# Neural-network predictions for possibly hypothetical materials (not simulated directly)

LaGe₂Sb₂ [Cmcm, no. 63] | ML-r²SCAN+rVV10 | volume-normalized absorption cross section of a small nanosphere in water (400–700 nm) 11.7 μm²/μm³
Y₂Ag intermetallic [Pnma, no. 62] | ML-r2SCAN | volume-normalized absorption cross section of a small nanosphere in water (400–700 nm) 22.2 μm²/μm³
Pt₁₂HfIn₃ intermetallic [P4/mmm, no. 123] | ML-r2SCAN | volume-normalized absorption cross section of a small nanosphere in water (400–700 nm) 10.6 μm²/μm³
BaLaPdS3 [Cmcm] | ML-r²SCAN+rVV10 | volume-normalized absorption cross section of a small nanosphere in water (400–700 nm) 5.11 μm²/μm³
Sr3Mn2RuO9 [P-3m1] | ML-r²SCAN+U | volume-normalized absorption cross section of a small nanosphere in water (400–700 nm) 14.7 μm²/μm³
Y₃MgRu₂ intermetallic [P4/mmm, no. 123] | ML-r2SCAN | volume-normalized absorption cross section of a small nanosphere in water (400–700 nm) 19.8 μm²/μm³
Ti3TeB4 [Pmmm] | ML-r2SCAN | volume-normalized absorption cross section of a small nanosphere in water (400–700 nm) 14.7 μm²/μm³
Ca3La3In2Ga [Imm2] | ML-r2SCAN | volume-normalized absorption cross section of a small nanosphere in water (400–700 nm) 23.8 μm²/μm³
LaNiGeN [P4/nmm, no. 129] | ML-r2SCAN | volume-normalized absorption cross section of a small nanosphere in water (400–700 nm) 14.3 μm²/μm³
Zn₄Rh₃Au intermetallic [I4̄2m, no. 121] | ML-r2SCAN | volume-normalized absorption cross section of a small nanosphere in water (400–700 nm) 18.8 μm²/μm³
Ba₂Ni₃As (barium nickel arsenide) [R3̄m, no. 166] | ML-r2SCAN | volume-normalized absorption cross section of a small nanosphere in water (400–700 nm) 19.6 μm²/μm³
Y₂LaCu₃ intermetallic [P3̄m1, no. 164] | ML-r2SCAN | volume-normalized absorption cross section of a small nanosphere in water (400–700 nm) 26.4 μm²/μm³